Values estimated by a neural network for real and hypothetical materials (not calculations)

Q: What does ML-r2SCAN with HSE06 band edges give for N on O's site in Cd4OS3 (space group Pmn21) (in the growth that favours it most) (remark: further charges may be stable)?
A: The formation energy for E_F in the middle of the band gap is 3.1 eV.

Q: What does ML-r2SCAN+rVV10 give for glassy Bi2O3/Nb2O5-doped Ta2O5 (11 mol% Bi2O3 and 9 mol% Nb2O5) (remark: a learned potential made the glass)?
A: The E is 85 GPa.

Task: estimate the ML-r²SCAN result for HoScAl6C6 (space group Pnma, #62).
Answer: E_form -0.4 eV atom⁻¹

Q: What does ML-r²SCAN give for Sc/Pd site exchange in Sr3PdSc10O20 (space group C2/m, #12) (charge: 0)?
A: The E_f (close antisite pair) is 0.9 eV.

Task: estimate the ML-r²SCAN result for Ba8ScFe2AgPd8 (space group P3).
Answer: shear modulus μ 14 GPa

Q: What does ML-r2SCAN on a learned potential's paths give for Y migration by the vacancy mechanism in Y12Mg6Sc2Co6Ni (space group Cmm2) (path: the easiest)?
A: The diffusion barrier is 0.7 eV.

Q: What does ML-r²SCAN give for IrCdN2 (space group Pna21, #33)?
A: The predicted band gap E_g is 0.0 eV.

Task: estimate the ML-r²SCAN result for BaRaCu2Br2O4 (space group P-1).
Answer: average electron effective mass 4 m0